Machine-learned estimates follow: all values approximate what the named method would give, and none is a calculation or measurement. Some random noise has been added.

The table lists the ML-r²SCAN+rVV10 relaxed interfacial work of separation for Ni(111)/corundum-type Ga<sub>2</sub>O<sub>3</sub>(0001) with a sheet density of 4.7e14 B atoms per cm² between film and substrate (remark: this method failed a lab check: a work of adhesion's change between two substrates) as 3.4 J m-2.
Result for a layer of TiN(001) on a substrate of HfC(001) with Cl at an areal density of 9.3 nm^-2 sandwiched between them (remark: this method has passed no lab check, and failed one on pairs that react), ML-r²SCAN+rVV10 level, film-substrate work of separation (including relaxation, with the impurity remaining on the surface where it is more stable): 1.1 J m-2.
ML-r2SCAN puts the segregation energy (final minus initial energy as the dopant leaves the semiconductor interior for the best interface site) for an interstitial Ti atom at the buried interface of Hf (hcp)-covered Ge(001) (remark: an idealized interface) at -3.7 eV.
ML-HSE06 puts the neutral binding energy (referenced to the two isolated neutral defects, positive if pairing is favoured) for a defect pair in 1L MoS<sub>2</sub> with the Fe-on-Mo substitution next to an added Ti atom on top of the layer at 3.46 eV.
The ML-HSE06 prediction for the interstitial trapping energy (energy before capture minus energy after, neutral charge states throughout) of a vacancy with three Be on neighbouring lattice sites in diamond-cubic germanium (Fd-3m) after capturing an extra Ti atom between lattice sites is 2.60 eV.
Estimated interface segregation energy for interstitial Ta at an interface site in the Er<sub>5</sub>Si<sub>3</sub> (Mn5Si3 type)/Si(001) stack (remark: an idealized interface) (ML-r2SCAN): -2.5 eV.
What does ML-HSE06 give for the binding energy of the complex (neutral pair from neutral constituents, positive = bound) of In on La's site next to P on La's site in rhombohedral LaAlO3 (R-3c)? 1.3 eV.
The association energy for neutral pair from neutral constituents (positive if bound) that ML-HSE06 assigns to Ni on Si's site next to Y on Ge's site in zinc-blende SiGe (F-43m, an ordered alloy) is about 1.9 eV.
Turning to substitutional rhenium complexed with interstitial copper in Si (silicon), the ML-HSE06 pairing energy (neutral defects, energy released on pairing) amounts to 1.6 eV.
The binding energy (positive if they attract) (between neutral defects) obtained with ML-HSE06 for a rhenium–tantalum defect pair (ReSi–TaGe) in zincblende Si0.5Ge0.5 (an ordered alloy) is about 2.26 eV.
Method: ML-HSE06; property: sequential binding energy (energy with which the preformed neutral cluster holds one further neutral interstitial); structure: one Mn atom in an interstitial position held at the Sn4V complex in germanium (Ge); value: 1.9 eV.
The binding energy (positive if they attract) (between neutral defects) for In on Si's site next to interstitial C in diamond cubic Si (Fd-3m), according to ML-HSE06, is about 1.2 eV.
The ML-HSE06 data give the pair binding energy for Si substituting for W directly beside Br at a site normally held by S in 1L WS<sub>2</sub> (remark: all defects neutral) as 2.75 eV.
For Ni on Si's site next to interstitial Al in diamond cubic Si (Fd-3m), ML-HSE06 gives the binding energy (positive if they attract) (between neutral defects) as 2.3 eV.
Next is Nb(110) on SnO<sub>2</sub>(100) with N at 0.58 monolayer coverage trapped beneath the film (remark: not checked against measurements), where ML-r2SCAN puts the relaxed work of separation (cost per unit area of detaching the film, with the impurity on the more favourable face) at about 1.6 J m-2.
For a layer of Ru(0001) on a substrate of C-terminated WC(0001) with 6.8 B atoms per square nanometre sandwiched between them (remark: not checked against measurements), the work of separation (relaxed separated slabs minus the joined interface, per unit area, with the impurity on its preferred side) expected from ML-r2SCAN is about 3.1 J m-2.
Next is the Cr(110)/YOF(0001) stack with 13.1 B atoms per square nanometre between the layers (remark: this method failed a lab check: a work of adhesion's change between two substrates), where ML-r²SCAN+rVV10 puts the work of separation (relaxed separated slabs minus the joined interface, per unit area, with the impurity on its preferred side) at 0.3 J m-2.
